These calculated values have been blurred a little, so none is exact

Task: estimate the approximate HSE06 result for a Ge substitutional next to a Sn substitutional in cubic diamond (carbon) (remark: Ge_C–Sn_C(+2) may not be converged; Ge_C–Sn_C(+1) may not be converged).
Answer: (2+/+) CTL above the VBM 0.42 eV

Task: estimate the approximate HSE06 result for a S-on-C substitution next to a C interstitial in 4H-carborundum (remark: S_C–C_i(-1) has rearranged away from the named sites).
Answer: pair binding energy (positive if bound) for S_{C}⁰ + C_{i}⁻ -> (S_{C}–C_{i})⁻ 2.43 eV

Task: estimate the approximate HSE06 result for a Sn-on-Hf substitution next to N at an interstitial site in monoclinic hafnium dioxide (remark: N_i can rearrange into a lower defect).
Answer: pair binding energy (positive if bound) for neutral defects 0.05 eV

Task: estimate the approximate HSE06 result for Be on In's site next to Zn on In's site in zinc-blende InP [F-43m] (remark: the host may rearrange around Be_In–Zn_In(0)).
Answer: (0/2-) CTL above the VBM 0.97 eV

Task: estimate the approximate HSE06 result for an Al-on-Si substitution next to a Ga-on-Si substitution in α-quartz silicon(IV) oxide (remark: the host may rearrange around Al_Si–Ga_Si(+1)).
Answer: (+/0) CTL above the VBM 0.14 eV

Task: estimate the approximate HSE06 result for a Ca-on-Al substitution next to Cu at an interstitial site in α-aluminium oxide [R-3c] (remark: the host may rearrange around Ca_Al–Cu_i(-2); the host may rearrange around Cu_i(-1)).
Answer: pair binding energy (positive if bound) for Fermi energy at the conduction band edge 0.66 eV

Task: estimate the approximate r²SCAN result for Ga hopping between interstitial positions in hafnium zirconate (HfZrO4) [Pc] (ordered ferroelectric, +3 charge state).
Answer: E_mig along [1 0 0] 2.57 eV

Task: estimate the approximate HSE06 result for a silicon divacancy in zinc-blende SiGe [F-43m] (chemically ordered alloy) (remark: v_Si–v_Si(+1) can rearrange into a lower defect; v_Si–v_Si(0) can rearrange into a lower defect; v_Si–v_Si can rearrange into a lower defect).
Answer: (+/0) CTL above the VBM 0.6 eV

Task: estimate the approximate HSE06 result for an Al-on-Zn substitution next to a F-on-O substitution in indium gallium zinc oxide (InGaZnO4) [P2/m] (chemically ordered alloy).
Answer: pair binding energy (positive if bound) for Al_{Zn}⁺ + F_{O}⁺ -> (Al_{Zn}–F_{O})²⁺ -0.52 eV

Task: estimate the approximate HSE06 result for a Si-on-In substitution next to an O interstitial in c-indium sesquioxide.
Answer: pair binding energy (positive if bound) for Si_{In}⁺ + O_{i}²⁻ -> (Si_{In}–O_{i})⁻ 1.7 eV

Task: estimate the approximate HSE06 result for a Ge-on-Ga substitution next to F at an interstitial site in gallium mononitride (GaN).
Answer: (2+/0) CTL above the VBM -0.11 eV

Q: What does approximate HSE06 give for Ga on Zn's site next to Sn on Zn's site in wurtzite ZnO [P63mc]?
A: The pair binding energy (positive if bound) for Fermi energy at the conduction band edge is -0.3 eV.